Task: estimate the ML-DFT-HSE06 result for La5Cu2Bi (I4/mcm, no. 140).
Answer: estimated energy gap 0.00 eV

Q: What does ML-DFT-HSE06 give for ordered Rb0.5K0.5PbF3 (Amm2, no. 38)?
A: The estimated energy gap is 4.80 eV.

Task: estimate the ML-DFT-HSE06 result for BaHfAs2 (R-3m, no. 166).
Answer: estimated energy gap 0.00 eV

Task: estimate the ML-DFT-HSE06 result for MgZnGa2O5 (Pbam, no. 55).
Answer: estimated energy gap 3.91 eV

Q: What does ML-G0W0 with spin-orbit coupling give for BiSb7(PO4)8 (Cm, no. 8)?
A: The estimated energy gap is 5.68 eV.

Q: What does ML-DFT-HSE06 give for K2Pd2USe4 (C2/m)?
A: The estimated energy gap is 0.00 eV.

Q: What does ML-DFT-HSE06 give for Na5Au3Zr4O12 (Cmcm, no. 63)?
A: The estimated energy gap is 3.27 eV.

Q: What does ML-DFT-HSE06 give for LiZnBeAlS4 (P21, no. 4)?
A: The estimated energy gap is 4.66 eV.

Task: estimate the ML-DFT-HSE06 result for Mg13ScGaNi3O19 (P2/c, no. 13).
Answer: estimated energy gap 5.36 eV

Task: estimate the ML-DFT-HSE06 result for MgInAlO4 (P2/m, no. 10).
Answer: estimated energy gap 4.34 eV

Q: What does ML-DFT-HSE06 give for Mg14Te2Se9S5 (P21)?
A: The estimated energy gap is 2.45 eV.

Q: What does ML-DFT-HSE06 give for Zr2As2Te (Immm, no. 71)?
A: The estimated energy gap is 0.00 eV.

Q: What does ML-G0W0 with spin-orbit coupling give for NaPbAuO2 (C2/c, no. 15)?
A: The estimated energy gap is 1.97 eV.

Q: What does ML-PBE0 give for Na2TiNbN2O8(PO4) (Cc)?
A: The estimated energy gap is 5.12 eV.

Task: estimate the ML-DFT-HSE06 result for Rb2Ge3P3 (C2/m, no. 12).
Answer: estimated energy gap 1.96 eV

Q: What does ML-DFT-HSE06 give for RbK4Cl5 (C2/m)?
A: The estimated energy gap is 6.54 eV.

Task: estimate the ML-DFT-HSE06 result for In3NbO7 (P21).
Answer: estimated energy gap 3.51 eV

Q: What does ML-DFT-HSE06 give for Ce4O4S3 (Pbam, no. 55)?
A: The estimated energy gap is 0.27 eV.

Task: estimate the ML-DFT-HSE06 result for Cs2TlCu3O3 (I-4).
Answer: estimated energy gap 2.47 eV

Q: What does ML-DFT-HSE06 give for Ac2AlO3N (I4mm, no. 107)?
A: The estimated energy gap is 2.30 eV.

Q: What does ML-DFT-HSE06 give for RbAg2CrCl6 (R-3)?
A: The estimated energy gap is 3.51 eV.

Task: estimate the ML-DFT-HSE06 result for C8H7NO3S (P-1, no. 2).
Answer: estimated energy gap 3.84 eV

Q: What does ML-GW (G₀W₀@r2SCAN) give for ZnSnSbP (I212121, no. 24)?
A: The estimated energy gap is 0.62 eV.

Task: estimate the ML-DFT-HSE06 result for PbPr2Si2S8 (Cc, no. 9) (remark: 4f levels left out).
Answer: estimated energy gap 3.26 eV

Task: estimate the ML-DD-r2SCANH with spin-orbit coupling result for CsRb2GaAgF11 (Fm-3m, no. 225).
Answer: estimated energy gap 7.01 eV

Task: estimate the ML-DFT-HSE06 result for RbZr2As2N (I4/mmm, no. 139).
Answer: estimated energy gap 0.00 eV

Q: What does ML-DFT-HSE06 give for Mo5NiIr4 (C2/m, no. 12)?
A: The estimated energy gap is 0.00 eV.

Task: estimate the ML-G0W0 with spin-orbit coupling result for Rb2CdO2 (Pbcn, no. 60).
Answer: estimated energy gap 3.25 eV

Task: estimate the ML-DFT-HSE06 result for BaSn2BrF5 (P4/nmm, no. 129).
Answer: estimated energy gap 3.54 eV

Task: estimate the ML-DFT-HSE06 result for Ca4V2O9 (P-3c1, no. 165).
Answer: estimated energy gap 3.59 eV

Task: estimate the ML-DFT-HSE06 result for SrGePtO5 (C2/c, no. 15).
Answer: estimated energy gap 1.79 eV

Q: What does ML-DFT-HSE06 give for K6Rb6BAs5 (Pmmn)?
A: The estimated energy gap is 1.22 eV.